Formula, Symmetry, System, Method, Remark, Result
Cs3NbS4, C2/c, -, ML-r2SCAN+rVV10, -, mass density 3.61 g/cm³
WIr2Au9, P4/mmm, -, ML-r2SCAN meta-GGA, -, predicted band gap with SOC 0.00 eV
PtAl3, P63/mmc, -, ML-DFT (PBEsol), -, average volume per atom 15.6 A^3/atom
LaNbRu2, P4/mmm, -, ML-r2SCAN meta-GGA, -, spin polarization ratio at the Fermi energy (absolute value) 8.4 %
PtMn2Zn6, P6/mmm, -, ML-r2SCAN meta-GGA, -, unscreened free-electron (Drude) plasma energy 4.25 eV
Ta7BiP8O32, P-1, -, ML-r2SCAN meta-GGA, -, h⁺ polaron eff. mass 7.7 m0
MgHf2Au6, C2/m, -, ML-r2SCAN meta-GGA, -, "optical dielectric constant (real part, 633 nm) 4.1"
hexagonal Nb3Te4 (10-10) grown on hexagonal WB2 (0001), -, -, ML-r2SCAN+rVV10, -, work function difference (Nb3Te4 minus WB2) -1.30 eV
GaGe4Se6, Cc, -, ML-r2SCAN+rVV10, -, product of bulk resistivity and mean free path (ρ_0λ) along the optimal axis 56.5 ×10⁻¹⁶ Ω m²
MgP4O8, C2/m, -, ML-r2SCAN+U, -, elastic anisotropy (universal index) 3.9
MgNiCuZn, Pmm2, -, ML-r2SCAN meta-GGA, -, speed of longitudinal sound waves 4.98 km/s
La2Rh, Pnma, -, ML-r2SCAN meta-GGA, -, Fermi velocity v_F (rms) 3.19 ×10⁵ m/s
Ca3Y3RuAu3O8, P3m1, -, ML-r2SCAN meta-GGA, -, largest site-resolved magnetic moment 0.95 μ_B
ordered SnTe0.2Se0.8, I4, -, ML-r2SCAN shifted to the HSE06 gap + spin-orbit coupling, -, birefringence at a wavelength of 589 nm 0.62
Nb12Al2In2Si, Ama2, -, ML-r2SCAN meta-GGA, -, R_min at the reflectivity dip 52.3 %
Y2Ho2Rh, C2/c, -, ML-r2SCAN meta-GGA, -, ρ_0λ product 30.9 ×10⁻¹⁶ Ω m²
RbMoO2F3, Imma, -, ML-r2SCAN + spin-orbit coupling, -, SOC-induced spin-splitting parameter α (conduction band) 0.0000 eV Å
Sn3Ag2Ca2, Pm, -, ML-r2SCAN meta-GGA, -, Fermi velocity v_F (rms) 6.30 ×10⁵ m/s
Ni3LiN, Pm-3m, -, ML-r2SCAN meta-GGA, -, spin wave (SW) bandwidth W_SW 241 meV
Mg5Pd2In, P4/nmm, -, ML-r2SCAN meta-GGA, -, ħω_p (max) 6.05 eV
C10H8Cl2SiN2, P21, -, ML-r2SCAN+rVV10 shifted to the HSE06 gap, -, Abbe number V_d 14.9
CaAg2(CO3)2, P-1, -, ML-r2SCAN meta-GGA, -, bandgap pressure coefficient α_P 31 meV/GPa
Sc8In4Ni2RhAu2, P4/mmm, -, ML-r2SCAN meta-GGA, -, R_min at the reflectivity dip 41.0 %
CeAuLa, P63/mmc, -, ML-r2SCAN+rVV10, -, absorptive part of the interband relative permittivity at 5 eV 6.70
Nd9AlGe3S21, R3, -, ML-r2SCAN meta-GGA, 4f levels left out, "E_g (r2SCAN, no SOC) 2.33 eV"
InVO3, Pnma, -, ML-r2SCAN+U, -, F_vib including zero-point energy at 50 K 64.7 meV/atom
Y2Cu4GaSn3, P-4m2, -, ML-r2SCAN meta-GGA, -, D(E_F) 0.333 per eV per atom
Ba2V2Se7, C2/c, "interstitial Se, in the growth that favours it most", ML-r2SCAN with HSE06 band edges, further charges may be stable, formation energy at the VBM for charge state +1 0.57 eV
Ga12H10N2S6, P-1, -, ML-r2SCAN+rVV10, -, energy offset of the second conduction band from the first 0.33 eV
Ce6PTe2, P-62m, -, ML-r2SCAN meta-GGA, -, CIE 1976 lightness 76.2
NiAlBO4, P-1, -, ML-r2SCAN meta-GGA, -, sub-gap reflectivity R 0.096
Ca5VN5, Pbcm, at 300 K, ML-r2SCAN meta-GGA, -, ω at 50% κ_ph accumulation 70.2 cm^-1